A machine-learned model estimated all of the following values to approximate the stated functional; they are not calculations or measurements. Some random noise has been added.

Result for the nearest-neighbour pair of an interstitial Hf atom and the Si_F substitutional defect in CaF2 (Fm-3m), surrogate HSE06 level, neutral binding energy (referenced to the two isolated neutral defects, positive if pairing is favoured): 2.8 eV.
If surrogate HSE06 is used for one Ag atom in an interstitial position and As occupying one O site on neighbouring sites in HfZrO4, the resulting complex binding energy (sum of the two neutral formation energies minus that of the neutral pair) is 3.2 eV.
Next is Ni(111) bonded to tetragonal zirconia-type ZrO2(101) with N at a dose of 6.6e14 cm^-2 in between (remark: this method failed a lab check: a work of adhesion's change between two substrates), where surrogate r2SCAN+rVV10 puts the relaxed work of separation (cost per unit area of detaching the film, with the impurity on the more favourable face) at about 0.82 J/m2.
In this work, the work of separation after relaxation for Mo(110) bonded to Mo-ended cubic perovskite-type SrMoO3(001) with 6.4e14 F atoms per square centimetre in between (remark: not checked against measurements) at the surrogate r2SCAN level is about 0.7 J/m².
For zinc-blende GaAs with the Bi_As substitutional defect sitting right next to Bi on the As sublattice, the neutral-state binding energy at the surrogate HSE06 level of theory is 0.3 eV.
For a system consisting of an extra B atom between lattice sites in the first coordination shell of Cl on a host lattice site in germanium, the surrogate HSE06 neutral-pair binding energy is 3.86 eV.
Entry for HfO2 (P21/c) with an interstitial Zr atom sitting right next to an interstitial Cr atom: surrogate HSE06 neutral binding energy (referenced to the two isolated neutral defects, positive if pairing is favoured) = 0.5 eV.
The surrogate r2SCAN interfacial dopant segregation energy for the LaGe (relaxed from COD 7222537)/Ge(001) heterointerface hosting a single Te atom replacing Ge (remark: an idealized interface) is about -2.9 eV.
In the case of Ge at a site normally held by Te as a nearest neighbour of one vanadium atom adsorbed on the sheet in monolayer MoTe2, the neutral complex binding energy from surrogate HSE06 is 1.4 eV.
Property: solute segregation energy (energy with the dopant at its preferred interface site less that with it in the semiconductor); system: a single S interstitial at the plane of contact between TaNi2 (relaxed from COD 1522278) and Si(111) (remark: an idealized interface); surrogate r2SCAN value: -1.33 eV.
The relaxed separation work obtained with surrogate r2SCAN+rVV10 for Sn(100) deposited over 1/3 ML of C on NbC(001) (rock salt structure) (remark: this method has passed no lab check, and failed one on pairs that react) is 1.46 J/m².
In the surrogate r2SCAN description of B occupying one Si site in the interfacial region of Ti3Rh5/SiGe(110) (remark: an idealized interface), the interfacial segregation energy is about 0.0 eV.
Estimated binding energy (energy released when two neutral defects form a neutral pair) for a complex of the Pd interstitial and Ga at a site normally held by Ti at nearest-neighbour separation in TiO2 (I41/amd) (surrogate HSE06): 3.21 eV.
Estimated defect-pair binding energy (all species neutral, positive for attraction) for Ti substituting for La paired with an extra Na atom between lattice sites at nearest-neighbour distance in rhombohedral LaAlO3 (surrogate HSE06): 3.2 eV.
The solute segregation energy (energy with the dopant at its preferred interface site less that with it in the semiconductor) that surrogate r2SCAN assigns to a single Bi atom replacing Si sitting between the Sr5Ge3 film and the SiGe(001) surface (remark: an idealized interface) is -0.75 eV.
We consider Be at a site normally held by Ge located at the Ge(111)/Al boundary (remark: an idealized interface), for which the surrogate r2SCAN dopant segregation energy (positive if the dopant prefers the semiconductor interior to every interface site) is about -0.46 eV.
[surrogate r2SCAN+rVV10] The separation energy per unit area (after relaxation, impurity kept on the side that minimizes the energy) for Pt(111)/orthorhombic perovskite-type LaInO3(001) with S at a coverage of 0.14 ML between film and substrate (remark: this method failed a lab check: a work of adhesion's change between two substrates) is about 1.1 J/m².
For substitutional Re on the Ge site as a nearest neighbour of B occupying one Ge site in SiGe (F-43m), surrogate HSE06 gives the pair stabilization energy (energy saved by combining two neutral defects into a neutral complex) as about -0.33 eV.
